formula & symmetry & method & absorptive part of the interband relative permittivity at 0.75 eV \\
\hline
Y6RhN4 & Cmcm & ML-r²SCAN & 23.9 \\
rhombohedral U3Zr4P8 & R-3m & ML-r²SCAN & 33.9 \\